Estimated by a model fitted to DFT

formula & method & remark & result \\
\hline
Mg(0001)/orthorhombic perovskite-structured LaScO₃(001) stack & ML-predicted r²SCAN+rVV10 & this method failed a lab check: a work of adhesion's change between two substrates & interface separation energy 1.05 J m-2 \\
L12 VIr₃(100) covered by hcp Os(0001) & ML-predicted r²SCAN+rVV10 & - & work of separation per unit area 6.3 J m-2 \\
chalcopyrite MgGeP₂(110) covered by tetragonal Hf₃Ge₂(111) & ML-predicted r²SCAN+rVV10 & this method failed a lab check: work of separation & work of separation per unit area 2.8 J m-2 \\
In(101) on WSi-ended W5Si3(110) (W5Si3 structure) & ML-predicted r²SCAN+rVV10 & this method has passed no lab check, and failed one on pairs that react & interface separation energy 2.55 J m-2 \\
δ-Ni₂Si(100) covered by hexagonal Sr(0001) & ML-predicted r²SCAN+rVV10 & - & work of separation per unit area 2.55 J m-2 \\
rhombohedral RbTbS₂(101̄4) covered by monoclinic Te₂O₅(101̄) & ML-predicted r²SCAN+rVV10 & - & work of separation per unit area 0.97 J m-2 \\
P213 PtAl(111) on P63/mmc Be(0001) & ML-predicted r²SCAN+rVV10 & - & work of separation per unit area 3.42 J m-2 \\
cubic ScN(100) covered by rhombohedral GeTe(112̄0) & ML-predicted r²SCAN+rVV10 & - & work of separation per unit area 0.58 J m-2 \\
tetragonal Ba₂ZrO₄(001) covered by chalcopyrite CuAlTe₂(001) & ML-predicted r²SCAN+rVV10 & - & work of separation per unit area 0.46 J m-2 \\
rhombohedral LaAlO₃(101̄4) covered by cubic DyH₂(110) & ML-predicted r²SCAN+rVV10 & this method failed a lab check: work of separation & work of separation per unit area 1.98 J m-2 \\
Ir(111)/wolframite-structured ZnWO₄(010) stack & ML-predicted r²SCAN+rVV10 & this method failed a lab check: a work of adhesion's change between two substrates & interface separation energy 1.03 J m-2 \\
rhombohedral CuGaO₂(011̄2) covered by orthorhombic BaGeO₃(001) & ML-predicted r²SCAN+rVV10 & - & work of separation per unit area 1.13 J m-2 \\
tetragonal YB₄(100) covered by hexagonal TaSi₂(0001) & ML-predicted r²SCAN+rVV10 & - & work of separation per unit area 2.95 J m-2 \\
hexagonal BeO(0001)A covered by rhombohedral LaAlO₃(101̄1) & ML-predicted r²SCAN+rVV10 & - & work of separation per unit area 3.27 J m-2 \\
hcp Tl(0001) covered by cubic TaC(100) & ML-predicted r²SCAN+rVV10 & - & work of separation per unit area 1.06 J m-2 \\
Fm-3m Ca(111) on Pm-3m Ni3Si(100) & ML-predicted r²SCAN+rVV10 & - & work of separation per unit area 2.81 J m-2 \\